Estimates, from a fitted model

# ML-estimated bulk modulus [GPa]; ML-estimated formation enthalpy [eV atom⁻¹]; ML-estimated atomic volume [Å³]
NaSeP | 24.1 -0.71 24.3
Mo1 O4 Sn1 | 200 -1.94 11.63
Nb3Ag9Te2O18 | 87 -1.33 13.69
Hf1 N11 P1 Si6 | 196 -1.20 11.40
Br4 Pt1 | 16.3 -0.36 28.3
Gd5 Nd3 O12 (space group I$\bar{4}$3m) | 135 -3.75 15.71
Na3 O2 Zn1 | 49.2 -1.45 14.90
MnH14C5.99Te0.01N2Cl2O4 | 19.5 -0.56 10.22
Be$_3$Al$_{1.95}$Cr$_{0.05}$Si$_6$O$_{18}$ | 175 -3.17 11.79
NdMnAsO$_{0.9}$F$_{0.1}$ | 75 -2.06 18.45
In12 Se1 | 39.2 -0.11 26.8
Ho1 S4 V1 | 61 -1.41 21.7
Ga$_{0.15}$In$_{0.85}$TlTe$_2$ | 20.7 -0.40 32.1
Cr1 Fe1 O4 | 70 -1.72 12.28
C1 Zr2 | 138 -0.82 16.96
Br4 Cs1 Ga1 | 10.2 -1.50 37.4
Ag3 La1 Sb2 | 67 -0.49 23.4
Ba1 Ni1 Si3 | 80 -0.44 18.64
HfAl$_{2.42}$Zn$_{0.58}$ | 109 -0.44 16.95
La$_2$Sb$_{0.7}$C$_{0.3}$O$_2$ | 78 -2.86 21.5
LaMg2O2(VO4) | 109 -3.11 12.09
Ge0.92In0.08Te | 36.2 -0.20 27.6
Yb2MnGe2 | 74 -0.67 20.6
AlSe | 30.1 -0.98 24.3
CoGe6Sb6Te16 | 40.3 -0.16 29.0
FeSb3I4O13 | 48.3 -1.13 17.00
Au1 N3 O9 | 13.8 -0.16 13.68
Mn1 Na6 O4 | 56 -1.62 14.20
Ni1 Pt1 S4 (space group P2/c) | 62 -0.40 16.88
As1 Na1 | 26.3 -0.40 24.3
Cu3Sb0.9Bi0.1 | 100 -0.02 15.05
Nd1 O6 | 34.7 -1.18 14.69